Ca5Si3 on 3C-SiC(001) | ML-r2SCAN with HSE06 band edges (remark: this method failed a lab check) | barrier height ΦBn 0.5 eV
AlGaSb2 (110) contacted by Zr3Au | ML-r2SCAN with HSE06 band edges (remark: this method failed a lab check) | barrier height ΦBn 0.3 eV